Rough figures, taken from calculations and perturbed at random.

Estimated charge-state transition level (0/1-) under the CBM for the nitrogen-oxygen pair (N_S–O_S) in 2H-MoS₂ (remark: N_S–O_S(0) has its parts in two layers) (approximate HSE06): 1.1 eV.
If you need the highest TS energy among impurity hops for vacancy-mediated antimony diffusion on the arsenic sublattice in AlAs (F4̄3m, #216, zinc-blende, charge state +1) (remark: The lowest form's or the saddle's largest moves, in the smaller cell and then in HSE06, add up to over 0.8 Å, so HSE06's value is less sure), approximate HSE06 gives 2.4 eV.
For a system consisting of the beryllium-hafnium pair (Be_Ga–Hf_Ga) in monoclinic Ga₂O₃, the approximate r²SCAN E(d = 4.47 Å) − E(nearest pair) for q = 0 (lowest found) is about 0.2 eV.
The approximate r²SCAN functional places the segregation energy from bulk Si₀.₅Ge₀.₅ for sulfur substituted for germanium or silicon at the interface of Si₀.₅Ge₀.₅ grown on Si(111) (areal density 1.95 × 10¹⁴ cm⁻²) (remark: the alloy is an ordered stand-in) at -0.22 eV.
For the migration energy along [0 1 0] for Y migration by the vacancy mechanism in TiO2 (I41/amd, anatase, on Ti's site, paired with a vacancy of Ti, charge -5) (remark: The guest and the vacancy have formal charges of one sign, so they may repel, and be kept together only by the definition), the approximate r²SCAN value is about 2.09 eV.
What does approximate r²SCAN give for the pairing energy (Sc_Hf[1-] + W_Hf[1+] → (Sc_Hf-W_Hf)[0], positive = bound) of the scandium-tungsten pair (Sc_Hf–W_Hf) in ordered Hf₀.₅Zr₀.₅O₂ (Pc, #7, modeled as an ordered alloy)? about 0.03 eV.
With exchange and correlation described by approximate r²SCAN, the Em (3D, upper bound) for interstitial copper (Cuᵢ) diffusion in Y₃Al₅O₁₂ (Ia3̄d, #230, garnet, charge state +2, unpaired electrons: 1) is 0.2 eV.
The approximate r²SCAN E_mig within the (0 0 1) plane for Al migration by the interstitial mechanism in SiC (P63mc, 4H, charge +1) is 1.19 eV.
For the bulk-to-site segregation energy for substitutional Sn on Si site 1 of plane 2, with 4 Si nearest neighbors, in sample 2 of an amorphous Mo₀.₃₃Si₀.₆₇ contact to Si, the approximate r2SCAN (Ansatz, on VASP's structure, k points: 4, spin orbit: False) value is about 0.11 eV.
What does approximate HSE06 + spin-orbit coupling give for the valence band offset of GaAs₀.₉₃₇₅P₀.₀₆₂₅ with respect to GaAs₀.₆₂₅P₀.₃₇₅ of the junction between GaAs₀.₉₃₇₅P₀.₀₆₂₅ and GaAs₀.₆₂₅P₀.₃₇₅, (110) orientation, at the in-plane lattice constant of GaAs? -0.06 eV.
Evaluating the E_mig within the (0 0 1) plane for interstitial antimony (Sbᵢ) diffusion in WS₂ (P6₃/mmc, #194, bulk 2H, charge state 0, unpaired electrons: 1) (remark: r2SCAN's barrier changed by -0.34 eV from the smaller supercell to the larger, so it may not be converged in the cell's size) with approximate r²SCAN gives about 0.44 eV.
Entry for Mg on Hf's site next to Sc on Hf's site in HfZrO4 (Pc, an ordered alloy) (remark: the host may rearrange around Mg_Hf–Sc_Hf(+1); the host may rearrange around Mg_Hf–Sc_Hf(0)): approximate PBE0 charge-state transition level (1+/0) referenced to the VBM = about 1.18 eV.
The approximate r2SCAN+rVV10 with HSE06 band edges prediction for the p-type Schottky barrier height of the tetragonal IrO₂(100)/cubic PoO₂(110) interface (remark: this method failed a lab check: a barrier's change between two metals on one substrate) is about 1.49 eV.
For In for Si in plane 3 (site 1, with 2 Ge and 2 Si as neighbours) at a contact of amorphous Ti0.50(Si,Ge)0.50 on Si0.5Ge0.5, sample 9, we find the approximate r2SCAN (VASP, relaxed, spin orbit: False) bulk-to-site segregation energy to be -0.36 eV.
Evaluating the n-type Schottky barrier height for I4/mcm Mo2B(101) on Pnma YFeO3(001) (remark: this method failed a lab check: a barrier's change between two metals on one substrate) with approximate r2SCAN+rVV10 with HSE06 band edges gives about 0.8 eV.
[approximate HSE06 + spin-orbit coupling] The valence band offset of Si₀.₇₅Ge₀.₂₅ with respect to Si₀.₄₃₇₅Ge₀.₅₆₂₅ for Si0.75Ge0.25/Si0.4375Ge0.5625 on Si0.25Ge0.75(110) is about -0.3 eV.
